Surrogate-model predictions for possibly hypothetical materials (not first-principles results):

RbPaSb2 (space group R-3m); ML-DFT (r2SCAN); intensity of the strongest infrared line: 527 km/mol
CuCr4VS8 (space group F-43m); ML-r2SCAN and HSE06; intensity of the strongest infrared line: 1650 km/mol